# Properties predicted by machine learning for known or invented materials (not calculations)

When In2Cd [P-3m1] is calculated with ML-r2SCAN+rVV10, the absorption cross section per unit volume of a small sphere in water from 400 to 700 nm is 4.6 μm²/μm³. We ran ML-DFT (r2SCAN) on YCu8Al4 intermetallic [I4/mmm] and found that its absorption cross section per unit volume of a small sphere in water from 400 to 700 nm is 20 μm²/μm³. When thulium hafnium nitride (TmHfN2) [Fd-3m] is calculated with ML-DFT (r2SCAN), the absorption cross section per unit volume of a small sphere in water from 400 to 700 nm is 51 μm²/μm³. When Sc4Ni3Pd intermetallic [P4/mmm] is calculated with ML-DFT (r2SCAN), the absorption cross section per unit volume of a small sphere in water from 400 to 700 nm is 22 μm²/μm³. When LaNi4Mg8 intermetallic [Cc] is calculated with ML-DFT (r2SCAN), the absorption cross section per unit volume of a small sphere in water from 400 to 700 nm is 17 μm²/μm³. When Pd2Ir4Ga3Pt intermetallic [P-4m2] is calculated with ML-DFT (r2SCAN), the absorption cross section per unit volume of a small sphere in water from 400 to 700 nm is 14 μm²/μm³. When NbZn intermetallic [Pm-3m] is calculated with ML-DFT (r2SCAN), the absorption cross section per unit volume of a small sphere in water from 400 to 700 nm is 12 μm²/μm³. When Nb2Zn3SiPb [P-1] is calculated with ML-DFT (r2SCAN), the absorption cross section per unit volume of a small sphere in water from 400 to 700 nm is 11 μm²/μm³.